# Estimates from a network trained on simulations for real and hypothetical materials

We ran ML-r²SCAN+rVV10 on a-Si-Al-Ca-O (cation ratio Si:Al:Ca = 42:31:27) (remark: a learned potential made the glass) and found that its elastic modulus (E) is 80 GPa. When a-Zr₂₂.₆Al₁₀.₇Y₆.₄O₃₉.₂N₂₁.₁ is calculated with ML-r²SCAN+rVV10 (remark: a learned potential made the glass), the elastic modulus (E) is 142 GPa. When amorphous Zr59Ir22Si19 oxide is calculated with ML-r²SCAN+rVV10 (remark: a learned potential made the glass), the elastic modulus (E) is 108 GPa. We ran ML-r²SCAN+rVV10 on amorphous Sb25Te53Se22 (remark: a learned potential made the glass) and found that its elastic modulus (E) is 20.2 GPa. When amorphous carbon-nitrogen (87 at.% C and 13 at.% N, 3.262 g/cc) is calculated with ML-r²SCAN+rVV10 (remark: a learned potential made the glass), the elastic modulus (E) is 722 GPa. We ran ML-r²SCAN+rVV10 on a-Mg-Ti-O (cation ratio Mg:Ti = 52:48) (remark: a learned potential made the glass) and found that its elastic modulus (E) is 124 GPa. We ran ML-r²SCAN+rVV10 on amorphous gallium-germanium-tellurium (39 at.% Ga, 34 at.% Ge and 27 at.% Te) (remark: a learned potential made the glass) and found that its elastic modulus (E) is 60 GPa. When a-La-Ti-Hf-O (cation ratio La:Ti:Hf = 51:41:8) is calculated with ML-r²SCAN+rVV10 (remark: a learned potential made the glass), the elastic modulus (E) is 96 GPa. When amorphous titanium-boron-tellurium (50 at.% Ti, 9 at.% B and 41 at.% Te) is calculated with ML-r2SCAN meta-GGA (remark: a learned potential made the glass; the modulus is about 15% above a fully relaxed glass's), the elastic modulus (E) is 55 GPa. When amorphous B56Si44 oxynitride with 82% N is calculated with ML-r²SCAN+rVV10 (remark: a learned potential made the glass), the elastic modulus (E) is 168 GPa. When yttrium-aluminum-tantalum-phosphorus metallic glass (59 at.% Y, 20 at.% Al, 6 at.% Ta and 15 at.% P) is calculated with ML-r2SCAN meta-GGA (remark: a learned potential made the glass; the modulus is about 15% above a fully relaxed glass's), the elastic modulus (E) is 67 GPa. We ran ML-r²SCAN+rVV10 on a-(Si₀.₅₅Zr₀.₄₅)O₂ (remark: a learned potential made the glass) and found that its elastic modulus (E) is 83 GPa. We ran ML-r²SCAN+rVV10 on amorphous In64Si23Sb13 oxide (remark: a learned potential made the glass) and found that its elastic modulus (E) is 96 GPa. We ran ML-r²SCAN+rVV10 on amorphous indium-germanium-tellurium-sulfur (20 at.% In, 9 at.% Ge, 65 at.% Te and 6 at.% S) (remark: a learned potential made the glass) and found that its elastic modulus (E) is 23.7 GPa. When amorphous arsenic-tellurium-selenium (5 at.% As, 49 at.% Te and 46 at.% Se) is calculated with ML-r²SCAN+rVV10 (remark: a learned potential made the glass), the elastic modulus (E) is 16.6 GPa. When amorphous Si74B10Al11Ti5 oxide is calculated with ML-r²SCAN+rVV10 (remark: a learned potential made the glass), the elastic modulus (E) is 62 GPa.